Rough figures, taken from calculations and perturbed at random

Within approximate hybrid DFT (HSE06), C migration by the interstitial mechanism in ZnSe (F-43m) (zinc-blende, charge +2) is found to have a ΔE<sub>m</sub> for 3D migration of 0.79 eV.